Estimated by a model fitted to DFT

Formula & System & Theory & Energy barrier for diffusion (excluding formation) [eV] \\
\hline
rhombohedral YOF & interstitial S in charge state 0 & surrogate HSE06 & 1.16 \\